# Neural-network predictions for materials that may not exist (not simulated directly)

[ML-DFT-r2SCAN] LiRaScSi2O7 (#11): ΔHf = -3.2 eV per atom
[ML-DFT-r2SCAN] ScAl9Fe3Co3 (#123): ΔHf = -0.4 eV per atom
[ML-r2SCAN+U] Cu2SiO4 (#148): ΔHf = -1.7 eV per atom
[ML-DFT-r2SCAN] Ba3Co2In3 (#63): ΔHf = -0.2 eV per atom
[ML-r2SCAN+rVV10] PbYO3 (#14): ΔHf = -2.5 eV per atom
[ML-DFT-r2SCAN] InF3 (R-3c): ΔHf = -2.8 eV per atom
[ML-r2SCAN+U] Y2MnO4(AsO4) (#119): ΔHf = -2.6 eV per atom
[ML-r2SCAN+rVV10] NaGaTe2 (#140): ΔHf = -0.7 eV per atom